Values estimated by a neural network (not first-principles results).

When the junction between Si0.0625Ge0.84375Sn0.09375 and GaSb0.3125As0.6875, (001) orientation, at the in-plane lattice constant of Al0.625Ga0.375P is calculated with ML-HSE06+SOC (remark: this method failed a lab check), the hole barrier from the first layer into the second is 0.30 eV.